Estimates, from a fitted model

# ML-estimated Debye temperature [K]
Cr0.39Ru0.61 [Im-3m]: 429
La2Cu1.6533Pd0.0167Sn: 222
Y3Ce: 193
Eu0.3Ca1.7Cu6P5: 303
Ba3Cr4Ag4Ir3O23: 274
Ru7Fe3 [P63mc]: 489
MnCu4P2: 302
HfRu4P12: 553